{"formula": "Mo-Ru compound Mo3Ru", "sg": "P4/mmm, #123", "case": "(110) facet", "xc": "ML-r²SCAN", "work function [eV]": 4.6}
{"formula": "Sr2ZnO3 (strontium zinc oxide)", "sg": "Pnma, #62", "case": "H substitutional on O", "xc": "ML-HSE", "remark": "further charges may be stable", "transition level above valence band (+1/0) [eV]": 3.8}
{"formula": "Ga0.5In0.5As/In0.0625Ga0.9375As0.8125P0.1875 interface, (001) orientation, at the in-plane lattice constant of GaAs", "xc": "ML-HSE06 with spin–orbit coupling", "remark": "this method failed a lab check", "electron barrier from the first layer into the second [eV]": 0.4}
{"formula": "Ag2CdSiTeSe3", "sg": "Cm", "xc": "ML-r2SCAN and r2SCAN+rVV10", "static permittivity": 11}
{"formula": "scandium", "sg": "Im-3m, #229", "case": "Te in dilute solid solution", "xc": "ML-r²SCAN", "heat of solution from its element [eV]": -1.7}
{"formula": "(001)-oriented Ru2LaSi2N surface", "sg": "I4/mmm, #139", "xc": "an ML model of the study of adsorption in HSE06 (starting from r2SCAN+rVV10's structures)", "adsorption energy of CO by HSE06 [eV]": -1.2}
{"formula": "Tm4Zr3O12 (thulium zirconium oxide)", "sg": "P-1, #2", "xc": "ML-r2SCANh", "static permittivity": 18}
{"formula": "YbPuO4 (ytterbium plutonium oxide)", "sg": "R-3m, #166", "xc": "ML-r2SCAN+U", "hole mass [m_e]": 3.0}
{"formula": "PbSn0.25Zr0.75O3/CaSn0.25Zr0.75O3 interface, (001) orientation, at the in-plane lattice constant of KTaO3", "xc": "an ML model of a dielectric-dependent hybrid with spin–orbit coupling", "remark": "this method failed a lab check", "electron barrier from the first layer into the second [eV]": 2.2}
{"formula": "K6CoSe4 (potassium cobalt selenide)", "sg": "P63mc, #186", "case": "(11-20) facet, from the bulk band edges", "xc": "ML-HSE", "ionization energy [eV]": 3.1}
{"formula": "Ca-V-Ga compound CaV2Ga4", "sg": "I4/mmm, #139", "xc": "ML-r²SCAN", "plasma frequency [eV]": 2.3}
{"formula": "Ta5Ti9Nb6", "sg": "P-3m1", "xc": "ML-r²SCAN", "bulk modulus [GPa]": 147}
{"formula": "Mg2Sn8BIr4Rh2", "sg": "Imm2, #44", "xc": "ML-r²SCAN", "shear modulus [GPa]": 54}
{"formula": "AcH2 (111) (Fm-3m)/TaC (100) (Fm-3m) junction, lattice match 2", "xc": "ML-r2SCAN+rVV10", "remark": "this method failed a lab check", "work of separation [J/m²]": 1.7}
{"formula": "a-SiO2/TbO_x/a-HfO2", "xc": "ML-r²SCAN", "remark": "a learned potential made the glass; this method failed a lab check; the HfO2 is largely crystalline", "threshold shift [V]": -0.41}
{"formula": "(2-11)-oriented CrGe8B8P7O40 surface", "sg": "P-1, #2", "case": "from the bulk band edges", "xc": "ML-HSE", "ionization energy [eV]": 7.0}